# Values estimated by a neural network for real and hypothetical materials (not simulated directly)

Task: estimate the ML-r²SCAN result for AgHg₂BS₄ (space group Pmn2₁, No. 31).
Answer: IR intensity of the most intense mode 690 km/mol

Task: estimate the ML-r2SCAN+rVV10 and r2SCAN result for Y3AsS6 (space group Cmc21).
Answer: IR intensity of the most intense mode 737 km/mol

Task: estimate the ML-r2SCAN+rVV10 and r2SCAN result for NbPN₂F₈ (space group P-31m, No. 162).
Answer: IR intensity of the most intense mode 1828 km/mol

Q: What does ML-r²SCAN give for Sr₂La₃Si₃O₁₂F (space group P6₃/m, No. 176)?
A: The IR intensity of the most intense mode is 3571 km/mol.

Task: estimate the ML-r2SCAN+rVV10 and r2SCAN result for MgBe2ZnTe4 (space group I-42m).
Answer: IR intensity of the most intense mode 1104 km/mol

Q: What does ML-r2SCAN+U+rVV10 and HSE06 give for Na₃Mo₂NF₁₀ (space group Pmm2, No. 25)?
A: The IR intensity of the most intense mode is 725 km/mol.

Task: estimate the ML-r2SCAN and HSE06 result for FeB₂S₄ (space group Pnma, No. 62).
Answer: IR intensity of the most intense mode 838 km/mol

Task: estimate the ML-r2SCAN+rVV10 and r2SCAN result for C4Ag6FN3Zn (space group I-42d).
Answer: IR intensity of the most intense mode 1218 km/mol

Q: What does ML-r2SCAN+rVV10 and r2SCAN give for BaLi₂GeSe₂S₂ (space group C2, No. 5)?
A: The IR intensity of the most intense mode is 400 km/mol.

Q: What does ML-r2SCAN+rVV10 and r2SCAN give for BaCaMgP₂ (barium calcium magnesium phosphide) (space group Cmc2₁, No. 36)?
A: The IR intensity of the most intense mode is 575 km/mol.

Q: What does ML-r²SCAN give for Li₄RuH₆ (lithium ruthenium hydride) (space group R-3c, No. 167)?
A: The IR intensity of the most intense mode is 2834 km/mol.

Task: estimate the ML-r²SCAN result for SrSnN₂ (strontium tin nitride) (space group P3m1, No. 156).
Answer: IR intensity of the most intense mode 2678 km/mol

Task: estimate the ML-r²SCAN result for Ba₂YGaS₅ (barium yttrium gallium sulfide) (space group Cmc2₁, No. 36).
Answer: IR intensity of the most intense mode 660 km/mol

Q: What does ML-r²SCAN give for Mg₃ZnO₄ (magnesium zinc oxide) (space group Cm, No. 8)?
A: The IR intensity of the most intense mode is 831 km/mol.

Q: What does ML-r2SCAN+rVV10 and r2SCAN give for barium fluoride chloride (space group P1, No. 1)?
A: The IR intensity of the most intense mode is 134 km/mol.

Task: estimate the ML-r²SCAN result for sodium trioxovanadate(V) (space group Pnma, No. 62).
Answer: IR intensity of the most intense mode 1125 km/mol

Q: What does ML-r2SCAN and HSE06 give for magnesium dititanate (space group Cmcm, No. 63)?
A: The IR intensity of the most intense mode is 2859 km/mol.

Q: What does ML-r2SCAN+rVV10 and r2SCAN give for PbSb₂S₄ (space group C2/m, No. 12)?
A: The IR intensity of the most intense mode is 1770 km/mol.

Q: What does ML-r2SCAN+rVV10 and r2SCAN give for Pb₅Bi₂S₈ (lead bismuth sulfide) (space group C2/m, No. 12)?
A: The IR intensity of the most intense mode is 3501 km/mol.

Task: estimate the ML-r2SCAN+rVV10 and r2SCAN result for InOF (space group P63mc).
Answer: IR intensity of the most intense mode 638 km/mol

Task: estimate the ML-r2SCAN and HSE06 result for Ra₂Cu(BO₃)₂ (space group C2/m, No. 12).
Answer: IR intensity of the most intense mode 3309 km/mol

Task: estimate the ML-r2SCAN+U and HSE06 result for Sr₂CrNbO₆ (strontium chromium niobium oxide) (space group P2₁/c, No. 14).
Answer: IR intensity of the most intense mode 2116 km/mol

Q: What does ML-r²SCAN give for LuGa₃N₄ (lutetium gallium nitride) (space group Cm, No. 8)?
A: The IR intensity of the most intense mode is 2117 km/mol.

Task: estimate the ML-r2SCAN+rVV10 and r2SCAN result for yttrium sesquitelluride (space group R-3, No. 148).
Answer: IR intensity of the most intense mode 571 km/mol